Estimates, from a fitted model

Columns: ML-estimated thermal conductivity [W m⁻¹ K⁻¹]; ML-estimated melting temperature [K]
Zr0.51Ti0.49SbFe is 5.9 1600
NaTeO2Cl (P2_1/m, no. 11) is 1.20 770
NaGaS2 is 3.50 1200
AgTe2P is 2.99 730
CsScNb2S7 is 0.89 1400
AlSiTe3 is 1.24 950
Ti3Cr3Sb4 (I-43d) is 2.95 1500
Cs2Zn2Cd3Se2S4 is 0.83 1300
AgLaO2 is 4.75 2000
RbY(WO4)2 is 2.81 1600
Ti0.44Nb0.56S2 is 4.06 1500
B2.5Mo5P0.5 is 23.1 2400
InBa (C2/m) is 4.57 1100
Cs3CaF5 is 0.89 1100
Gd3NbS7 is 0.83 1800
BaY2Sn3GeS9 is 0.64 1200
Cu2ZnTeO6 is 3.13 1400
BaLi2SiS4 is 1.95 1500
Mg3HfP2Pb3O14 (P321, no. 150) is 1.21 1400
Hf3Pt3Sb4 is 2.43 1900
Sc0.97Yb0.03BO3 is 19.1 1900
Nb2PdSe6 is 5.5 1400
Na2ZrMoO6 is 2.50 1600
Y0.99VAl0.01O4 is 9.6 2100
Sr2YbC2O6F3 is 2.20 1400
Y0.21Al0.79N (P6_3mc, no. 186) is 6.0 2300
Pb0.98Sr0.02O1.968 is 9.2 1400
InP0.72Sb0.28 is 8.9 1100
Ba2HCu3O6 is 2.43 1300
Mg2Ge0.3Si0.7 is 3.99 1300
Zn0.41Mg0.59Se is 3.77 1500
HfTe5Yb2 is 0.79 1600